Estimates for ideal, clean interfaces

Q: What does estimated r2SCAN+rVV10 give for ThGe(100) on a LaSe(100) substrate?
A: The work of separation is 1.93 J/m².

Task: estimate the estimated r2SCAN+rVV10 result for Fe(100) on a TaSe3(001) substrate.
Answer: work of separation 1.94 J/m²

Q: What does estimated r2SCAN+rVV10 give for NbP(001) on a Zr2Si(001) substrate?
A: The work of separation is 4.72 J/m².

Q: What does estimated r2SCAN+rVV10 give for Nb3Te4(10-10) on a LaPb3(100) substrate?
A: The work of separation is 1.15 J/m².

Q: What does estimated r2SCAN+rVV10 give for SrTl(100) on an Ir(100) substrate?
A: The work of separation is 3.39 J/m².

Task: estimate the estimated r2SCAN+rVV10 result for the CuZn(110)–MgSiN2(100) interface (remark: this method failed its lab check).
Answer: work of separation 1.64 J/m²

Q: What does estimated r2SCAN+rVV10 give for Fm-3m YH2(110) on Pmn21 WTe2(001)?
A: The work of separation is 1.18 J/m².

Q: What does estimated r2SCAN+rVV10 give for ZrSi(010) on a ZrNi3(0001) substrate?
A: The work of separation is 3.63 J/m².

Task: estimate the estimated r2SCAN+rVV10 result for BaHfN2(001) on an AlInAs2(112) [zincblende (110)] substrate.
Answer: work of separation 0.6 J/m²

Q: What does estimated r2SCAN+rVV10 give for ZrSiSe(001) on a SmRh(100) substrate?
A: The work of separation is 2.12 J/m².

Q: What does estimated r2SCAN+rVV10 give for Pm-3m ZrIr3(100) on R-3 Pd20Te7(01-12)?
A: The work of separation is 3.75 J/m².

Task: estimate the estimated r2SCAN+rVV10 result for the Ta(110)–HfSi(210) interface (remark: this method has passed no lab check, and failed one on pairs that react).
Answer: work of separation 4 J/m²

Task: estimate the estimated r2SCAN+rVV10 result for TmTl(111) on an In(101) substrate.
Answer: work of separation 1.79 J/m²

Task: estimate the estimated r2SCAN+rVV10 result for I4/m Ti5Se4(110) on P63/mmc Ti(10-10).
Answer: work of separation 2.31 J/m²

Task: estimate the estimated r2SCAN+rVV10 result for Nb2Se(001) on a HgCdO2(11-1) substrate (remark: this method failed a lab check: work of separation).
Answer: work of separation 1.19 J/m²

Task: estimate the estimated r2SCAN+rVV10 result for CaAgAs(10-10) on a SnSe(100) (Pnma) substrate.
Answer: work of separation 0.96 J/m²

Q: What does estimated r2SCAN+rVV10 give for ScS(100) on a NiAl(110) substrate?
A: The work of separation is 1.46 J/m².

Q: What does estimated r2SCAN+rVV10 give for I4/mcm Ta2Si(112) on P63mc MgTe(10-10) (remark: this method failed a lab check: work of separation)?
A: The work of separation is 1.62 J/m².

Task: estimate the estimated r2SCAN+rVV10 result for Ta(110) on a LaGa2(10-11) substrate.
Answer: work of separation 2.91 J/m²

Q: What does estimated r2SCAN+rVV10 give for VNi3(101) on a ZnAl2Te4(100) substrate (remark: this method failed a lab check: work of separation)?
A: The work of separation is 2.22 J/m².

Task: estimate the estimated r2SCAN+rVV10 result for PbTe(100) on a cubic ZnS(110) substrate.
Answer: work of separation 0.31 J/m²

Task: estimate the estimated r2SCAN+rVV10 result for Hf(0001) on a BP(111)B substrate (remark: this method failed a lab check: work of separation).
Answer: work of separation 3.91 J/m²

Q: What does estimated r2SCAN+rVV10 give for P63/mmc Cr2AlC(0001) on Cmc21 Rb2S3(110) (remark: this method failed a lab check: work of separation)?
A: The work of separation is 1.82 J/m².

Task: estimate the estimated r2SCAN+rVV10 result for Y2BiO2(001) on a Ti3AlC(100) substrate.
Answer: work of separation 2.32 J/m²

Task: estimate the estimated r2SCAN+rVV10 result for Si(100) on a HfGeTe4(010) substrate.
Answer: work of separation 1.02 J/m²

Task: estimate the estimated r2SCAN+rVV10 result for Nb(110) on a Sr(0001) substrate.
Answer: work of separation 1.79 J/m²

Q: What does estimated r2SCAN+rVV10 give for I41md TaP(001) on P63mc ZnO(10-10) (remark: this method failed a lab check: work of separation)?
A: The work of separation is 2.94 J/m².

Q: What does estimated r2SCAN+rVV10 give for PtSn(10-11) on a BaMg2As2(0001) substrate (remark: this method failed a lab check: work of separation)?
A: The work of separation is 1.81 J/m².

Q: What does estimated r2SCAN+rVV10 give for Ru(0001) on a SnO2(100) substrate (remark: this method failed a lab check: work of separation)?
A: The work of separation is 2.08 J/m².

Task: estimate the estimated r2SCAN+rVV10 result for A15 W(100) on a Sr2Ru3O10(10-1) substrate.
Answer: work of separation 4.83 J/m²

Task: estimate the estimated r2SCAN+rVV10 result for Ga(100) on a SiO2(110) (I-42d) substrate (remark: this method failed a lab check: work of separation).
Answer: work of separation 1.1 J/m²

Task: estimate the estimated r2SCAN+rVV10 result for La2O2S(01-11) on a KSmS2(10-11) substrate.
Answer: work of separation 0.78 J/m²